Estimates, from a fitted model

Columns: ML-estimated atomic volume [Å³ per atom]; ML-estimated Debye temperature [K]
Ba2NaCu2.25Au0.75O6 (Fmmm, orthorhombic) 15.09 295
BaGa2Si2S8 23.5 281
Li3AgS2 16.97 348
GeAg7Se5I 23.7 150
Sr1.25Ba0.75ScCrAsO3 17.23 315
Rb3FeSe3 34.0 152
Cs4C8IN2F2 24.0 151
Al6H2IOF2 16.27 350